Compound  Symmetry  Theory  Bulk elastic modulus [GPa]
Y2Rh9B6  P6/mmm  ML-r2SCAN meta-GGA  225